Machine-learning estimates, not calculations

P42/mnm CrO2(101) on Pnma PdSi(101); surrogate r²SCAN+rVV10; work of separation W$_{sep}$ 1.83 J/m^2
Co$_2$AlSi$_2$(0001)/HfRu(111) interface; surrogate r²SCAN+rVV10; work of separation W$_{sep}$ 4.05 J/m^2
NbRu(101)/TbTe(100) interface; surrogate r²SCAN+rVV10; work of separation W$_{sep}$ 2.11 J/m^2
Co$_2$Al$_9$(101)/hexagonal GaN(0001)A interface; surrogate r²SCAN+rVV10 (remark: this method failed a lab check: work of separation); work of separation W$_{sep}$ 3.46 J/m^2
hexagonal BN(0001)/BaGeO$_3$(001) interface; surrogate r²SCAN+rVV10; work of separation W$_{sep}$ 0.43 J/m^2
MoB(001)/Mo$_2$B(101) interface; surrogate r²SCAN+rVV10; work of separation W$_{sep}$ 5.16 J/m^2
Zn(0001)/wurtzite-structured BeO(11$\bar{2}$0); surrogate r²SCAN+rVV10 (remark: this method failed a lab check: a work of adhesion's change between two substrates); work of separation W$_{sep}$ 0.35 J/m^2
LaB$_6$(111)/Sr$_2$Nb$_5$O$_9$(001) interface; surrogate r²SCAN+rVV10; work of separation W$_{sep}$ 1.02 J/m^2
Fm-3m SnTe(111) on Cmc21 Ag5SbS4(010); surrogate r²SCAN+rVV10; work of separation W$_{sep}$ 0.44 J/m^2
P6/mmm YSi2(10-11) on Fm-3m BaO(100); surrogate r²SCAN+rVV10 (remark: this method failed a lab check: work of separation); work of separation W$_{sep}$ 0.9 J/m^2
Ti$_9$Se$_2$(010)/TaNi$_2$(001) interface; surrogate r²SCAN+rVV10; work of separation W$_{sep}$ 3.41 J/m^2
MgAg(111)/InI(111) interface; surrogate r²SCAN+rVV10 (remark: this method failed a lab check: work of separation); work of separation W$_{sep}$ 0.84 J/m^2
Hf$_2$Ge(101)/BaZrO$_3$(100) interface; surrogate r²SCAN+rVV10 (remark: this method failed a lab check: work of separation); work of separation W$_{sep}$ 1.73 J/m^2
Ni(001)/B-terminated aluminium diboride-structured TiB$_2$(0001); surrogate r²SCAN+rVV10 (remark: this method has passed no lab check, and failed one on pairs that react); work of separation W$_{sep}$ 5.67 J/m^2
Im-3m W(110) on F-43m ZnSe(110); surrogate r²SCAN+rVV10 (remark: this method failed a lab check: work of separation); work of separation W$_{sep}$ 2.14 J/m^2
Zr$_3$GeO$_8$(103)/Ba$_4$As$_2$O(101) interface; surrogate r²SCAN+rVV10; work of separation W$_{sep}$ 1.93 J/m^2